Estimated by a model fitted to DFT

hafnon, HfSiO4, diffusing W interstitials [+1] | ML-estimated HSE06 | diffusion barrier 1.07 eV
polar orthorhombic HfO2, Fe on Hf moving with a neighbouring V_Hf [-5] | ML-r2SCAN | migration energy 2.41 eV
CdTe (F-43m), interstitial He diffusion, zinc-blende, charge 0 | surrogate HSE06 | migration barrier 0.55 eV
Ga2O3, +3 state of Nb(i), β-phase | surrogate r2SCAN | rate-limiting migration barrier 1.23 eV
θ-Al2O3, Ta_int [+3] | surrogate r2SCAN | migration barrier 1.62 eV
CaF2, Sb_i in charge state +3, fluorite-type | ML-estimated r2SCAN | migration barrier 1.94 eV
Si2N2O (Cmc21), Al migration by the interstitial mechanism, orthorhombic, charge -1 | estimated r2SCAN | diffusion barrier 1.34 eV
zinc-blende ZnS, Mo interstitial, q = +2 | ML-estimated r2SCAN | rate-limiting migration barrier 1.04 eV
ZnTe (F-43m), +1 state of interstitial Br, zinc-blende | surrogate r2SCAN | migration energy 0.68 eV
ZrO2 (P21/c), +1 state of Mo in interstitial configuration, monoclinic | ML-estimated r2SCAN | migration enthalpy 2.7 eV
WSe2, mobile interstitial Si with charge -2, bulk 2H | ML-estimated HSE06 | rate-limiting migration barrier 1.17 eV
SiGe, Zr_i carrying total charge +4, ordered zinc-blende | ML-predicted HSE06 | migration barrier 2.08 eV
GaN, Nb atom at an interstitial site, q = +3, wurtzite | surrogate HSE06 | rate-limiting migration barrier 1.69 eV
SiC, +4 state of interstitially diffusing Ti, 4H | ML-r2SCAN | energy barrier for diffusion (excluding formation) 2.46 eV
Nb (Im-3m), vanadium migration by the vacancy mechanism, bcc, on Nb's site, paired with a vacancy of Nb | estimated r2SCAN | migration barrier 1.05 eV
YF3, Pd on interstitial sites in charge state +2, orthorhombic | ML-r2SCAN | diffusion barrier 1.68 eV